Calculated results with some random noise added

approximate HSE06 run on monoclinic HfO2, complex of substitutional N on the O site and one Li atom in an interstitial position at nearest-neighbour separation finished: binding energy (positive if they attract) (N_O(-1) + Li_i(+1) → N_O–Li_i(0)) = -0.09 eV